Output of a DFT surrogate for materials that may not exist (not first-principles results):

Formula & Symmetry & Functional & Estimated E$_{gap}$ [eV] \\
\hline
TaHgF$_6$ & #2 & ML-HSE06 with spin-orbit coupling & 4.8 \\
Rh$_3$TlNa$_4$O$_8$ & #166 & ML-hybrid DFT (HSE06) & 2.5 \\
Zr$_6$P$_2$S & #12 & ML-hybrid DFT (HSE06) & 0.0 \\
(SF3)(BF4) & Pnma & ML-hybrid DFT (HSE06) & 7.7 \\
RbCsAl2Si2 & P4/mbm & ML-hybrid DFT (HSE06) & 0.0 \\
Y$_2$Ce$_4$Li$_3$Na$_3$Se$_6$S$_6$ & #152 & ML-hybrid DFT (HSE06) & 2.6 \\
Ag$_4$La$_4$Se$_2$S$_3$O$_3$ & #2 & ML-DD-RSH-CAM with spin-orbit coupling & 2.6 \\
CuMgCoO3 & P21/c & ML-hybrid DFT (HSE06) & 2.3 \\
SrCaMn2As2F2 & P4mm & ML-hybrid DFT (HSE06) & 1.7 \\
Ba$_4$OS$_3$ & #31 & ML-DD-RSH-CAM with spin-orbit coupling & 4.2 \\
O$_{8}$SSeSn$_{4}$ & P$\bar{1}$, no. 2 & ML-HSE06+D3 & 3.1 \\
BaSb$_2$TeO$_8$ & #2 & ML-hybrid DFT (HSE06) & 3.5 \\
Na$_5$ZnO$_5$C & #1 & ML-hybrid DFT (HSE06) & 2.8 \\
HfBa$_2$F$_8$ & #12 & ML-hybrid DFT (HSE06) & 8.8 \\
InBiO$_3$ & #146 & ML-hybrid DFT (HSE06) & 3.9 \\
In$_3$HfBaGeO$_8$ & #149 & ML-hybrid DFT (HSE06) & 2.6 \\